Machine-learning estimates, not calculations

Formula & Symmetry & System & Method & Result \\
\hline
low quartz (SiO$_{2}$) & - & Fe$_{\mathrm{i}}$-Na$_{\mathrm{Si}}$ pair & ML-predicted HSE06 & binding energy (positive if they attract) (Na_Si(-1) + Fe_i(+1) → Na_Si–Fe_i(0)) 3.57 eV \\
zinc-blende CdTe & F-43m & Vac$_{\mathrm{Cd}}$-Se$_{\mathrm{Te}}$ pair & surrogate HSE06 & binding energy (positive if they attract) (Se_Te(0) + v_Cd(0) → Se_Te–v_Cd(0)) 0.23 eV \\
4H-SiC & P63mc & Al on Si's site next to O on Si's site & ML-predicted HSE06 & binding energy (positive if they attract) (Al_Si(-1) + O_Si(0) → Al_Si–O_Si(-1)) 0.41 eV \\
theta-Al$_{2}$O$_{3}$ & - & Re$_{\mathrm{Al}}$-Ga$_{\mathrm{Al}}$ pair & ML-estimated HSE06 & binding energy (positive if they attract) (Ga_Al(0) + Re_Al(+2) → Ga_Al–Re_Al(+2)) -0.05 eV \\
HfSiO4 & I41/amd & Cd on Si's site next to W on Si's site & surrogate HSE06 & binding energy (positive if they attract) (Cd_Si(-2) + W_Si(+2) → Cd_Si–W_Si(0)) 1.41 eV \\
monoclinic ZrO2 & P21/c & interstitial Cu next to interstitial O & ML-HSE06 & binding energy (positive if they attract) (Fermi level at mid-gap) 1.05 eV \\
anatase TiO$_{2}$ & I4$_{1}$/amd & Vac$_{\mathrm{Ti}}$-Ca$_{\mathrm{Ti}}$ pair & ML-estimated HSE06 & binding energy (positive if they attract) (Fermi level at the host's own trapped hole's level) 0.76 eV \\
2H-MoS$_{2}$ & P6$_{3}$/mmc & N$_{\mathrm{i}}$-Vac$_{\mathrm{Mo}}$ pair & ML-HSE06 & binding energy (positive if they attract) (Fermi level at mid-gap) 2.24 eV \\
tetragonal SrTiO3 & I4/mcm & Al on Sr's site next to Zn on Sr's site & ML-estimated HSE06 & binding energy (positive if they attract) (Al_Sr(+1) + Zn_Sr(+1) → Al_Sr–Zn_Sr(+2)) 0.15 eV \\
MgO & Fm-3m & Ag on Mg's site next to Ti on Mg's site & ML-estimated HSE06 & binding energy (positive if they attract) (Ag_Mg(-1) + Ti_Mg(+2) → Ag_Mg–Ti_Mg(+1)) 1.06 eV \\
hexagonal La$_{2}$O$_{3}$ & - & In$_{\mathrm{La}}$-As$_{\mathrm{La}}$ pair & ML-HSE06 & binding energy (positive if they attract) (As_La(-2) + In_La(0) → As_La–In_La(-2)) 0.3 eV \\
β-Si3N4 & P63/m & C on Si's site next to Y on Si's site & estimated HSE06 & binding energy (positive if they attract) (C_Si(0) + Y_Si(0) → C_Si–Y_Si(0)) 1.55 eV \\
α-GaN & - & Ca$_{\mathrm{Ga}}$-Ba$_{\mathrm{Ga}}$ pair & ML-estimated HSE06 & binding energy (positive if they attract) (Ba_Ga(-1) + Ca_Ga(-1) → Ba_Ga–Ca_Ga(-2)) -0.32 eV \\
wurtzite BeO & P63mc & Sr on Be's site next to interstitial N & ML-predicted HSE06 & binding energy (positive if they attract) (Sr_Be(0) + N_i(0) → Sr_Be–N_i(0)) 0.65 eV \\
rhombohedral LaAlO$_{3}$ & - & Cu$_{\mathrm{i}}$-Vac$_{\mathrm{La}}$ pair & estimated HSE06 & binding energy (positive if they attract) (v_La(-3) + Cu_i(+2) → v_La–Cu_i(-1)) 2.93 eV \\
C & Fd-3m & Al on C's site next to Nb on C's site & ML-estimated HSE06 & binding energy (positive if they attract) (Al_C(-1) + Nb_C(+1) → Al_C–Nb_C(0)) 0.93 eV \\
alpha-quartz GeO$_{2}$ & - & Ti$_{\mathrm{Ge}}$-Na$_{\mathrm{Ge}}$ pair & ML-estimated HSE06 & binding energy (positive if they attract) (between neutral defects) 0.92 eV \\
h-BN & P63/mmc & B on N's site next to P on B's site & surrogate HSE06 & binding energy (positive if they attract) (B_N(0) + P_B(0) → B_N–P_B(0)) 4.17 eV \\
wurtzite AlN & P6$_{3}$mc & K$_{\mathrm{i}}$-Ag$_{\mathrm{Al}}$ pair & estimated HSE06 & binding energy (positive if they attract) (Ag_Al(-2) + K_i(+1) → Ag_Al–K_i(-1)) 1.58 eV \\
cubic Y$_{2}$O$_{3}$ & - & Na$_{\mathrm{i}}$-Li$_{\mathrm{Y}}$ pair & surrogate HSE06 & binding energy (positive if they attract) (Li_Y(+1) + Na_i(+1) → Li_Y–Na_i(+2)) 0.53 eV \\
rutile SnO$_{2}$ & P4$_{2}$/mnm & Mg$_{\mathrm{Sn}}$-Ge$_{\mathrm{Sn}}$ pair & ML-HSE06 & binding energy (positive if they attract) (Fermi level at the conduction band's bottom) 0.11 eV \\
monoclinic HfO$_{2}$ & P2$_{1}$/c & O$_{\mathrm{i}}$-B$_{\mathrm{Hf}}$ pair & ML-estimated HSE06 & binding energy (positive if they attract) (B_Hf(-1) + O_i(0) → B_Hf–O_i(-1)) 0.8 eV \\
2H-WSe$_{2}$ & - & C$_{\mathrm{i}}$-C$_{\mathrm{Se}}$ pair & surrogate HSE06 & binding energy (positive if they attract) (C_Se(-1) + C_i(+1) → C_Se–C_i(0)) 3.53 eV \\
Si$_{2}$N$_{2}$O & Cmc2$_{1}$ & N$_{\mathrm{O}}$-Be$_{\mathrm{Si}}$ pair & ML-predicted HSE06 & binding energy (positive if they attract) (Fermi level at the conduction band's bottom) -2.02 eV \\